In2Co3Te6Ir (P4_2/mmc, no. 131), neutral missing In atom (V_In), in the indium-rich limit
functional: ML-r2SCAN
defect formation energy: 1.26 eV

Ga2Pt (10-17) (R-3m, no. 166)
functional: ML-r²SCAN+D4
work function: 4.46 eV

Mn2VS6 (C2/m)
functional: ML-r²SCAN+D4
energy of formation: -0.83 eV per atom

CuZn2Rh2Al (P4/mmm, no. 123), Cu vacancy migration, path: the easiest
functional: ML-r²SCAN on a learned potential's paths
migration barrier: 1.27 eV